ThY$_3$Ba$_3$S$_8$ (space group No. 166) | ML-DFT-r2SCAN | rigidity modulus 35.8 GPa
SrLi$_4$As$_2$ (space group No. 166), La$_{Sr}$ | ML-DFT-HSE06 (remark: further charges may be stable) | (+/0) level relative to the valence band maximum 1.48 eV
cubic YB$_{12}$(110)/tetragonal InGaSb$_2$(100) [zincblende (110)] Schottky contact | ML-r²SCAN+rVV10 with HSE06 band edges (remark: this method failed a lab check) | electron barrier height 0.00 eV
In$_{0.5}$Ga$_{0.5}$As$_{0.8125}$P$_{0.1875}$–CdSe heterointerface grown on InP(001) | ML-HSE06 + SOC (remark: this method failed a lab check) | valence band offset of In$_{0.5}$Ga$_{0.5}$As$_{0.8125}$P$_{0.1875}$ with respect to CdSe 0.65 eV